Pt<sub>3</sub>Ni on an amorphous HfO<sub>2</sub> substrate; ML-DFT (r2SCAN) (remark: a learned potential made the glass); work per unit area to separate the interface without relaxation: 1.74 J/m^2
Ca1 Cl6 Sr1 Tl2 [R3, rhombohedral]; ML-r²SCAN+rVV10; effective mass of holes: 4.0 m_0
P1 Ti2(111) [I4/mcm, tetragonal]; ML-DFT (r2SCAN); surface formation energy: 2.23 J/m^2
cubic LaCd(100)/cubic BaF<sub>2</sub>(111) interface; ML-r²SCAN+rVV10 with HSE06 band edges (remark: this method failed a lab check); n-type Schottky barrier: 1.29 eV